Machine-learning estimates for materials that may not exist (not calculations)

TaCr3Co2Ag3S12 (space group I4/mmm, tetragonal) by ML-DFT-r2SCAN → largest sphere-integrated spin magnetic moment 2.61 μB